According to ML-r2SCAN+rVV10, amorphous As18Se22Si60 (remark: a learned potential made the glass) has a density of 3.38 g/cm³. At the ML-r2SCAN+rVV10 level, the (31-3) surface plane of Al5Sr2Sb5 (C2/m) shows a work function of 3.89 eV. According to ML-DFT (r2SCAN), Cs2Lu2O6·Au2O (Pbcm) (remark: without LO-TO splitting) has a top optical phonon of 699 cm⁻¹. According to an ML model of the study of adsorption in HSE06+D4 (starting from r2SCAN's structures), the (01-12) surface plane of NiSnO3 (R32) has an adsorption energy of N by HSE06+D4 of 2.31 eV. According to ML-r2SCAN+rVV10, MgTa2O6 (P4_2/mnm) has a hole mass of 1.96 m_e. At the ML-r2SCAN+rVV10 level, Ba8LaTm3In4Te16 (P1) (remark: without LO-TO splitting) shows a top optical phonon of 151 cm⁻¹. At the ML-DFT (r2SCAN) level, the (010) surface plane of Ca2Mn5Cd3O15 (Cm) shows a surface energy of 1.34 J/m². At the ML-DFT (r2SCAN) level, Ga6Co4Si3Pd2 (R-3m) shows a shear modulus of 56 GPa.